Approximate values: calculated results with some random noise added.

If approximate r²SCAN is used for the oxygen self-interstitial next to a silicon atom occupying an yttrium lattice site in cubic Y$_2$O$_3$, the resulting (+1/-1) defect level above the top of the valence band is 1.1 eV.
The approximate HSE value of the (0/-1) defect level above the top of the valence band for a zirconium atom occupying an aluminum lattice site next to a zinc atom occupying an aluminum lattice site in sapphire (Al$_2$O$_3$) is about 6.8 eV.
Result for C on O's site next to C on Si's site in α-quartz SiO2 (P3221), approximate PBE0 level, (+2/+1) defect level above the top of the valence band: 1.7 eV.
Modelling F on O's site next to S on O's site in β-Ga2O3 (C2/m) (remark: the host may rearrange around F_O–S_O(+5); F_O–S_O(+5) may not be converged) with approximate r²SCAN, one finds that the (+5/+3) defect level above the top of the valence band is about 0.40 eV.
As for antisite silicon on the hafnium sublattice next to an aluminum atom occupying a silicon lattice site in hafnon (HfSiO$_4$) (remark: Al_Si–Si_Hf can rearrange into a lower defect), the (-1/-2) defect level above the top of the valence band with approximate r²SCAN comes out at 4.87 eV.
Applied to a vacancy on the gallium sublattice next to a selenium atom occupying an arsenic lattice site in zinc-blende GaAs, approximate HSE gives the (-1/-2) defect level above the top of the valence band as about 0.5 eV.
With exchange and correlation described by approximate HSE, the (+2/+1) defect level above the top of the valence band for hydrogen in an interstitial position next to a magnesium atom occupying an aluminum lattice site in rhombohedral perovskite LaAlO$_3$ is about -0.1 eV.
We consider a lutetium atom occupying a hafnium lattice site next to a carbon atom occupying an oxygen lattice site in monoclinic HfO$_2$, for which the approximate r²SCAN (+3/+2) defect level above the top of the valence band is about 1.5 eV.
The (0/-1) defect level above the top of the valence band for a lanthanum atom occupying a zirconium lattice site next to a carbon atom occupying an oxygen lattice site in ordered Hf$_{0.5}$Zr$_{0.5}$O$_2$ (Pc, monoclinic, alloy in an ordered configuration), according to approximate HSE, is 3.30 eV.
For reference, the approximate r²SCAN (+4/0) defect level above the top of the valence band for a nitrogen atom occupying an oxygen lattice site next to a boron atom occupying a magnesium lattice site in rock-salt MgO (remark: B_Mg–N_O(+4) has rearranged away from the named sites; B_Mg–N_O(+4) may not be converged) is about -0.22 eV.
The approximate HSE data give the (-1/-2) defect level above the top of the valence band for F on O's site next to a vacancy of O in cubic Y2O3 (Ia-3) (remark: F_O–v_O(-1) has rearranged away from the named sites) as 5.8 eV.
Property: (+4/+3) defect level above the top of the valence band; system: a nitrogen atom occupying an oxygen lattice site next to an aluminum atom occupying a hafnium lattice site in o-HfO$_2$ (Pca2$_1$, orthorhombic) (remark: Al_Hf–N_O(+4) has rearranged away from the named sites); approximate HSE value: 1.8 eV.
Applied to a vacancy on the oxygen sublattice next to a nitrogen atom occupying an oxygen lattice site in ordered Hf$_{0.5}$Zr$_{0.5}$O$_2$ (Pc, monoclinic, alloy in an ordered configuration) (remark: the host may rearrange around N_O–v_O(+7); N_O–v_O(+7) may not be converged; N_O–v_O(+5) may not be converged; a level of N_O–v_O may be missing), approximate r²SCAN gives the (+7/+5) defect level above the top of the valence band as 0.01 eV.
We report the approximate PBE0 (0/-1) defect level above the top of the valence band for a vacancy on the nitrogen sublattice next to a carbon atom occupying a nitrogen lattice site in BN (F$\bar{4}$3m, cubic) (remark: C_N–v_N can rearrange into a lower defect) as about 6.0 eV.
For hydrogen in an interstitial position next to a lanthanum atom occupying a hafnium lattice site in monoclinic HfO$_2$, the approximate r²SCAN (0/-2) defect level above the top of the valence band is 3.25 eV.
